Machine-learning estimates, not calculations

Crystal, Method, Remark, Ideal work of separation [J m-2]
α-Mg3Sb2(0001) covered by cubic LaSn3(111), ML-r²SCAN+rVV10, this method failed a lab check: work of separation, 0.92
hexagonal BN(0001) covered by L12 NbRh3(100), ML-r²SCAN+rVV10, this method failed a lab check: work of separation, 0.84
B2 ErMg(100) covered by B20 PdGa(100), ML-r²SCAN+rVV10, -, 2.98
B2 HoMg(100) covered by L12 ThRh3(100), ML-r²SCAN+rVV10, -, 4.21
tetragonal YB4(110) covered by hexagonal Ti(0001), ML-r²SCAN+rVV10, -, 4.54
α-V3S(101) covered by cubic SrMg(111), ML-r²SCAN+rVV10, -, 1.98
CsCl-type NdCd(100) covered by hexagonal ZrNi3(10-11), ML-r²SCAN+rVV10, -, 3.74
Ba(110) in contact with ilmenite-structured ZnTiO3(10−14), ML-r²SCAN+rVV10, this method failed a lab check: a work of adhesion's change between two substrates, 1.55